{"formula": "Sr2GeTeSe5", "sg": "Cmc2_1", "xc": "ML-DFT-HSE06", "predicted band gap [eV]": 0.00}
{"formula": "La3NbP2O3", "sg": "P-3", "xc": "ML-DFT-HSE06", "predicted band gap [eV]": 0.10}
{"formula": "Cu2RhS4 (copper rhodium sulfide)", "sg": "Imma", "xc": "ML-HSE06+D3", "predicted band gap [eV]": 0.00}
{"formula": "RaMgO3 (radium magnesium oxide)", "sg": "Imma", "xc": "ML-DFT-HSE06", "predicted band gap [eV]": 3.46}
{"formula": "CsRhTeO6", "sg": "P312", "xc": "ML-DFT-HSE06", "predicted band gap [eV]": 1.86}
{"formula": "C14H17RhO", "sg": "P-1", "xc": "ML-DFT-HSE06", "predicted band gap [eV]": 3.36}
{"formula": "Ba4Y6PaSbO18", "sg": "Iba2", "xc": "ML-DD-r2SCANH", "predicted band gap [eV]": 5.91}
{"formula": "Cu2NiP4O8", "sg": "P4_2/nbc", "xc": "ML-DFT-HSE06", "predicted band gap [eV]": 2.36}
{"formula": "Eu5Si2Sb", "sg": "Pmma", "xc": "ML-DFT-HSE06", "predicted band gap [eV]": 0.00}
{"formula": "Na6Rb6ClF23", "sg": "Cm", "xc": "ML-DFT-HSE06", "predicted band gap [eV]": 3.00}
{"formula": "Tl2CaCdF6 (thallium calcium cadmium fluoride)", "sg": "P4/mmm", "xc": "ML-DFT-HSE06", "predicted band gap [eV]": 5.24}
{"formula": "Mn11Ni4O24 (manganese nickel oxide)", "sg": "R3", "xc": "ML-DFT-HSE06", "predicted band gap [eV]": 1.37}
{"formula": "ScCuZnSiTe4", "sg": "C2/c", "xc": "ML-DD-RSH-CAM with spin-orbit coupling", "predicted band gap [eV]": 1.03}
{"formula": "Ca2Ta2As2PdO14", "sg": "Imma", "xc": "ML-DD-r2SCANH with spin-orbit coupling", "predicted band gap [eV]": 2.96}
{"formula": "LiSnN (lithium tin nitride)", "sg": "P6_3mc", "xc": "ML-DFT-HSE06", "predicted band gap [eV]": 2.07}
{"formula": "GaV2O6 (gallium vanadium oxide)", "sg": "P321", "xc": "ML-DFT-HSE06", "predicted band gap [eV]": 1.76}
{"formula": "Ca2LaCuF8 (calcium lanthanum copper fluoride)", "sg": "I4/mmm", "xc": "ML-DFT-HSE06", "predicted band gap [eV]": 3.78}
{"formula": "SnMg7O16", "sg": "Cm", "xc": "ML-PBE0", "predicted band gap [eV]": 6.12}
{"formula": "Na2Sr8B20O36(B2O5)(OH)2", "sg": "P-1", "xc": "ML-DFT-HSE06", "predicted band gap [eV]": 6.60}
{"formula": "In4Ni2F9", "sg": "C2/c", "xc": "ML-DFT-HSE06", "predicted band gap [eV]": 0.68}
{"formula": "LaAlN2 (lanthanum aluminum nitride)", "sg": "P2_12_12_1", "xc": "ML-DFT-HSE06", "predicted band gap [eV]": 3.29}
{"formula": "Na2PtI6 (sodium platinum iodide)", "sg": "R-3", "xc": "ML-DFT-HSE06", "predicted band gap [eV]": 1.85}
{"formula": "Al2Sn", "sg": "Pnma", "xc": "ML-DFT-HSE06", "predicted band gap [eV]": 0.00}
{"formula": "Mg2Be2In3Ag3Hg3Te13", "sg": "P2/c", "xc": "ML-DFT-HSE06", "predicted band gap [eV]": 1.30}